Output of a DFT surrogate for materials that may not exist (not first-principles results):

Mo₂FFeO₆ (#14) by ML-DFT-r2SCAN (remark: without LO-TO splitting) -> highest zone-center phonon 832 cm-1
Be₄MnS₅ (#82) by ML-r2SCAN+rVV10 (remark: without LO-TO splitting) -> highest zone-center phonon 571 cm-1
Ba2CaGe2O7 (P212121) by ML-DFT-r2SCAN (remark: without LO-TO splitting) -> highest zone-center phonon 823 cm-1
Cs₆Cu₆BiAs₃ (#33) by ML-r2SCAN+rVV10 (remark: without LO-TO splitting) -> highest zone-center phonon 310 cm-1
Ca2Ti7O16 (R-3) by ML-DFT-r2SCAN (remark: without LO-TO splitting) -> highest zone-center phonon 803 cm-1
W₃Se₃I₈Br₄ (#9) by ML-r2SCAN+rVV10 (remark: without LO-TO splitting) -> highest zone-center phonon 293 cm-1
AlGa₅B₂Cl₁₂ (#148) by ML-r2SCAN+rVV10 (remark: without LO-TO splitting) -> highest zone-center phonon 872 cm-1
Li₂FeSiO₄ (#31) by ML-DFT-r2SCAN (remark: without LO-TO splitting) -> highest zone-center phonon 933 cm-1
Sr₄CSiMn₄O₁₄ (#81) by ML-DFT-r2SCAN (remark: without LO-TO splitting) -> highest zone-center phonon 1284 cm-1
Au₂GeSiP₂ (#1) by ML-r2SCAN+rVV10 (remark: without LO-TO splitting) -> highest zone-center phonon 506 cm-1
RbLiZn₂O₃ (#136) by ML-r2SCAN+U (remark: without LO-TO splitting) -> highest zone-center phonon 644 cm-1
RbAuCl₄ (#15) by ML-r2SCAN+rVV10 (remark: without LO-TO splitting) -> highest zone-center phonon 354 cm-1
CaGaVF₆ (#149) by ML-r2SCAN+U (remark: without LO-TO splitting) -> highest zone-center phonon 491 cm-1
PbTi₃Se₇ (#8) by ML-DFT-HSE06 (remark: without LO-TO splitting) -> highest zone-center phonon 318 cm-1
NiCrTe3 (C2/m) by ML-r2SCAN+rVV10 (remark: without LO-TO splitting) -> highest zone-center phonon 246 cm-1
TiW2O6 (P-1) by ML-r2SCAN+U+rVV10 (remark: without LO-TO splitting) -> highest zone-center phonon 782 cm-1
Mg15Ta6Mn8V4O42 (P2/m) by ML-r2SCAN+U (remark: without LO-TO splitting) -> highest zone-center phonon 754 cm-1
CaGa₄Sb₄S (#2) by ML-r2SCAN+rVV10 (remark: without LO-TO splitting) -> highest zone-center phonon 335 cm-1
PdSnO (#29) by ML-DFT-r2SCAN (remark: without LO-TO splitting) -> highest zone-center phonon 469 cm-1
Na₄CdO₃ (#44) by ML-r2SCANh (remark: without LO-TO splitting) -> highest zone-center phonon 487 cm-1
B2O2(SO4) (C2/c) by ML-DFT-r2SCAN (remark: without LO-TO splitting) -> highest zone-center phonon 1482 cm-1
Cs₄Ni₃Ti₅O₁₆ (#8) by ML-r2SCAN+U (remark: without LO-TO splitting) -> highest zone-center phonon 834 cm-1
RbNaBH₁₂N₃ (#10) by ML-DFT-r2SCAN (remark: without LO-TO splitting) -> highest zone-center phonon 3605 cm-1
HgAlSeBr (#156) by ML-r2SCAN+rVV10 (remark: without LO-TO splitting) -> highest zone-center phonon 434 cm-1